Surrogate-model predictions

Compound & Functional & Remark & Result \\
\hline
P63/mmc V2AlC(0001) on R-3m Ba3Nb2O8(0001) & ML-r2SCAN+rVV10 & this method failed a lab check: work of separation & work of interfacial separation 1.3 J m⁻² \\
LaCd(100)/ZnSe(110) junction & ML-r2SCAN+rVV10 & this method failed a lab check: work of separation & work of interfacial separation 1.66 J m⁻² \\
Mg(10$\bar{1}$1)/W$_{2}$C(111) junction & ML-r2SCAN+rVV10 & - & work of interfacial separation 3.04 J m⁻² \\
YPo(100)/Ti$_{2}$AlC(0001) junction & ML-r2SCAN+rVV10 & - & work of interfacial separation 2.04 J m⁻² \\
ZrSi$_{2}$(010)/Mg(10$\bar{1}$0) junction & ML-r2SCAN+rVV10 & - & work of interfacial separation 2.11 J m⁻² \\
YAg(100)/Ca$_{2}$SiO$_{4}$(100) junction & ML-r2SCAN+rVV10 & this method failed a lab check: work of separation & work of interfacial separation 1.09 J m⁻² \\
Hf$_{2}$Si(101)/Na(110) junction & ML-r2SCAN+rVV10 & - & work of interfacial separation 1.01 J m⁻² \\
P63/mmc Cr2AlC(0001) on Cmcm YGe(001) & ML-r2SCAN+rVV10 & - & work of interfacial separation 3.05 J m⁻² \\
P4/mbm RbAlF4(001) on P41212 SiO2(100) & ML-r2SCAN+rVV10 & - & work of interfacial separation 0.4 J m⁻² \\
LiO(0001)/MgGeAs$_{2}$(100) junction & ML-r2SCAN+rVV10 & - & work of interfacial separation 1.1 J m⁻² \\
K$_{2}$PdCl$_{6}$(100)/MgO(100) junction & ML-r2SCAN+rVV10 & - & work of interfacial separation 0.27 J m⁻² \\
Ru(0001)/B-terminated TaB$_{2}$(0001) stack & ML-r2SCAN+rVV10 & this method has passed no lab check, and failed one on pairs that react & work of separation (WoS) 4.64 J m⁻² \\
YSi(010)/Ta$_{2}$Ni(110) junction & ML-r2SCAN+rVV10 & - & work of interfacial separation 3.41 J m⁻² \\
NiB(010)/tetragonal PbTiO$_{3}$(100) junction & ML-r2SCAN+rVV10 & this method failed a lab check: work of separation & work of interfacial separation 1.19 J m⁻² \\
GaO$_{2}$H(100)/Ba$_{2}$ZrO$_{4}$(001) junction & ML-r2SCAN+rVV10 & - & work of interfacial separation 0.92 J m⁻² \\
HfSi(001)/Pt$_{3}$Ge$_{2}$(100) junction & ML-r2SCAN+rVV10 & - & work of interfacial separation 3.71 J m⁻² \\